Estimates, from a fitted model

For each compound: ML-estimated enthalpy of formation ΔH_f [eV/atom]; ML-estimated bulk modulus [gigapascals]
PF3 (P212121) -2.45 5.0
EuMoS3 -1.48 80
Tb3Bi5O12 -2.25 78
MnHg3I3Br2 -0.54 16.9
FeH3O5S -1.35 42.7
Ti4Nb (I4/m) -0.02 109
Rh9Cu 0.01 242
Gd2SCl4 -2.57 48.3
Sb3Te5 -0.12 35.9
KO3F -1.16 16.4
WCd3 0.26 100
YbFe2 -0.09 97
Cs2BeBr4 -1.83 12.5
KHgSBr -1.00 17.6
Na3ErAs2 -0.86 38.9
Ta6O5 (C2/m) -1.89 273
MgH8SeO8 -1.26 29.6
LiLaCdI6 -1.32 17.9
Cs3ErCl6 (P2_1/c) -2.49 15.8
MoPd3 -0.08 213
ErCd12 -0.11 57
Sr3O4 -2.72 89
ScSe2 -1.54 55
BaAlSiO4F -3.56 100
RbRuCl4 -1.26 15.0
PICl6 -0.60 7.9
Fe0.1Co1.9O3 -1.28 214
Zr0.94Te0.06Br3.23 -1.61 12.3
RuGe3 -0.20 134
B2Na3O15Re3 -1.95 31.5
ZrSiNiO5 -2.91 157
La4Sn -0.45 36.7